{"compound": "AlCu2Ta(11-20) slab", "space_group": "P3m1", "method": "ML-RPBE", "WF [eV]": 4.62}
{"compound": "R3m InGaZnO4(11-20) on F-43m CdS(111)A", "method": "ML-r2SCAN+rVV10 with HSE06 band edges", "valence band offset (InGaZnO4 relative to CdS) [eV]": -0.85}